Approximate values: calculated results with some random noise added.

System: Te substituting for As at the AlAs/GaAs(001) heterointerface (0.78×10¹⁴ per cm²); functional: approximate r²SCAN; dopant energy at the interface relative to that in bulk GaAs: about 0.0 eV.
If approximate r²SCAN is used for V_{Cu}-mediated Al_{Cu} diffusion in copper, the resulting migration barrier in all three dimensions is 0.72 eV.
System: a Nb-on-Mo substitution adjacent to a P-on-S substitution in 2H-molybdenum(IV) sulfide (P63/mmc, No. 194); functional: approximate HSE06; binding energy of the complex (energy released on pairing) for Nb_{Mo}[1−] + P_{S}[1−] → (Nb_{Mo}–P_{S})[2−]: -0.76 eV.
With approximate r2SCAN+rVV10 with HSE06 band edges, the valence band offset (WTeS relative to BN) for a bilayer with BN on top of WTeS (remark: this method failed a lab check: barrier for holes) is about -0.1 eV.
With the approximate HSE06 functional, the metastable (0/1−) level's depth below the conduction band minimum for Zn vacancy in zinc-blende ZnS (F-43m) works out to 2.6 eV.
The approximate HSE06 prediction for the metastable (1+/0) level's depth below the conduction band minimum of a S vacancy adjacent to a S vacancy in cubic zinc(II) sulfide is 1.9 eV.
